Calculated results with some random noise added

| compound | case | method | result |
|---|---|---|---|
| α-Al2O3 | nearest-neighbour pair of a single La atom replacing Al and the Hf-on-Al substitution | approximate HSE06 | charge-conserving binding energy for Hf_Al(0) + La_Al(0) → Hf_Al–La_Al(0) 0.56 eV |
| 3C-SiC | complex of a nitrogen atom occupying a carbon site and an extra, interstitial hydrogen atom | approximate HSE06 | complex binding energy for total charge +2 -0.33 eV |